Estimated by a model fitted to DFT

| Crystal | Symmetry | Case | Method | Remark | Result |
|---|---|---|---|---|---|
| Cu2O | Pn-3m | Mo on Cu's site next to interstitial O | ML-predicted HSE06 hybrid DFT | shallow levels aren't counted | (0/1−) level relative to the valence band maximum 1.4 eV |
| o-hafnium(IV) oxide | No. 29 | complex of the Hf self-interstitial and the O self-interstitial | ML-predicted HSE06 hybrid DFT | shallow levels aren't counted | (4−/5−) level relative to the valence band maximum 6.07 eV |